These calculated values have been blurred a little, so none is exact

Calculations on Mg on Si's site next to Si on C's site in 4H-SiC with approximate HSE06 (remark: Mg_Si–Si_C(+4) may not be converged) yield a binding energy of the pair in charge state +4 of 4.69 eV.
With approximate r2SCAN, we obtain for Mo on Ir moving with a neighbouring V_Ir in Ir (fcc) an activation energy for migration (in all three dimensions) of 2.52 eV.
Calculations on a single S atom replacing O and a single Ti atom replacing Ga side by side in beta-Ga2O3 in C2/m with approximate HSE06 yield a complex binding energy for total charge +1 of -0.35 eV.
With approximate HSE06, we obtain for a vacant Ge site and the O monovacancy side by side in alpha-quartz GeO2 in P3121 (remark: the host may rearrange around v_Ge–v_O(-4); v_Ge–v_O(-4) may not be converged; v_Ge–v_O can rearrange into a lower defect) a -2/-4 thermodynamic level (from VBM) of 5.58 eV.
With approximate r2SCAN, we obtain for migration of interstitial N in WS2 in P63/mmc (bulk 2H, charge 0, unpaired electrons: 1) a migration barrier (within the (0 0 1) plane) of 2.54 eV.
Calculations on substitutional N on the O site and a single Al atom replacing Hf on neighbouring sites in monoclinic HfO2 with approximate HSE06 (remark: Al_Hf–N_O(+4) has rearranged away from the named sites) yield a ε(+4/+3) above the valence band maximum of 0.74 eV.
Calculations on Ru in interstitial configuration in the +1 charge state in SrTiO3 in I4/mcm (tetragonal, unpaired electrons: 1) with approximate r2SCAN (remark: The search reached its limit of time before it had tried every likely hop, so a lower path is likelier than usual; The lowest form's or the saddle's largest moves, in the smaller cell and then in HSE06, add up to over 0.8 Å, so HSE06's value is less sure) yield a migration barrier (in all three dimensions) of 1.83 eV.
Calculations on the P_Si substitutional defect directly beside the Ti-on-Hf substitution in HfSiO4 in I41/amd with approximate HSE06 yield a binding energy (positive if they attract) (P_Si(-1) + Ti_Hf(-2) → P_Si–Ti_Hf(-3)) of 0.73 eV.
Calculations on a complex of a Zr atom occupying an Y site and the O vacancy in cubic Y2O3 with approximate HSE06 yield a binding energy for Zr_Y(0) + v_O(0) → Zr_Y–v_O(0) of 0.35 eV.
Calculations on Si on Ga's site next to Te on As's site in zinc-blende GaAs with approximate HSE06 yield a binding energy with the Fermi level at mid-gap of -0.43 eV.
Calculations on the interstitial Mn atom [0] in SiGe in F-43m (ordered zinc-blende, unpaired electrons: 3) with approximate r2SCAN yield an energy barrier for diffusion (excluding formation) (in all three dimensions) of 0.83 eV.
With approximate HSE06, we obtain for a nearest-neighbor pair of titanium on the zirconium site and a gallium atom occupying a zirconium site in monoclinic ZrO2 (remark: the host may rearrange around Ga_Zr–Ti_Zr(+2); the host may rearrange around Ga_Zr(+1)) a binding energy (positive if they attract) (Ga_Zr(+1) + Ti_Zr(+1) → Ga_Zr–Ti_Zr(+2)) of 0.63 eV.